Estimates for ideal, clean interfaces

Cmcm ScGe(111) on F-43m GaP(110) by ML-predicted r2SCAN+rVV10 (remark: this method failed a lab check: work of separation) -> work of interfacial separation 1.2 J m⁻²
Nb$_{3}$S$_{4}$(11$\bar{2}$0) (P6$_{3}$/m)/In(001) (I4/mmm) interface by ML-predicted r2SCAN+rVV10 -> work of interfacial separation 0.9 J m⁻²
TaN(10$\bar{1}$0) (P$\bar{6}$2m)/Mg$_{4}$Ta$_{2}$O$_{9}$(0001) (P$\bar{3}$c1) interface by ML-predicted r2SCAN+rVV10 (remark: this method failed a lab check: work of separation) -> work of interfacial separation 2.2 J m⁻²
K(110) on Mo2C(101) (ζ-Fe2N structure) by ML-predicted r2SCAN+rVV10 (remark: this method has passed no lab check, and failed one on pairs that react) -> work of separation (WoS) 1 J m⁻²
Fm-3m ThO2(110) on Pn-3m SiC2N4(110) by ML-predicted r2SCAN+rVV10 -> work of interfacial separation 0.6 J m⁻²
V$_{3}$S(110) (I$\bar{4}$2m)/TiRu(100) (Pm$\bar{3}$m) interface by ML-predicted r2SCAN+rVV10 -> work of interfacial separation 4.9 J m⁻²
Pnnm Zr2Se(110) on P4/mbm Hf3Si2(110) by ML-predicted r2SCAN+rVV10 -> work of interfacial separation 3.9 J m⁻²
Fm-3m Pt(100) on P21/c MoO2(010) by ML-predicted r2SCAN+rVV10 -> work of interfacial separation 1.9 J m⁻²
R-3m MoB2(10-14) on Cmcm TiSi2(001) by ML-predicted r2SCAN+rVV10 -> work of interfacial separation 2.9 J m⁻²
ZrTe$_{2}$(0001) (P$\bar{3}$m1)/TiO$_{2}$(101) (I4$_{1}$/amd) interface by ML-predicted r2SCAN+rVV10 (remark: this method failed a lab check: work of separation) -> work of interfacial separation 0.3 J m⁻²
rutile-structured TiO$_{2}$(101)/Mg(0001) interface by ML-predicted r2SCAN+rVV10 (remark: this method failed a lab check: a work of adhesion's change between two substrates) -> work of separation (WoS) 1.3 J m⁻²
Cd(10$\bar{1}$0) (P6$_{3}$/mmc)/RbYS$_{2}$(11$\bar{2}$0) (R$\bar{3}$m) interface by ML-predicted r2SCAN+rVV10 (remark: this method failed a lab check: work of separation) -> work of interfacial separation 0.6 J m⁻²
P6/mmm ZrB2(11-20) on Pm-3m CoAl(100) by ML-predicted r2SCAN+rVV10 -> work of interfacial separation 5.5 J m⁻²
Sr(0001) (P6$_{3}$/mmc)/Ba$_{2}$TiO$_{4}$(001) (P2$_{1}$/c) interface by ML-predicted r2SCAN+rVV10 (remark: this method failed a lab check: work of separation) -> work of interfacial separation 0.8 J m⁻²
R-3m PtCoO2(0001) on Fd-3m Si(111) by ML-predicted r2SCAN+rVV10 (remark: this method failed a lab check: work of separation) -> work of interfacial separation 5.2 J m⁻²
MgCu$_{2}$(110) (Fd$\bar{3}$m)/Nb$_{2}$O$_{5}$(111) (C2/c) interface by ML-predicted r2SCAN+rVV10 (remark: this method failed a lab check: work of separation) -> work of interfacial separation 1.7 J m⁻²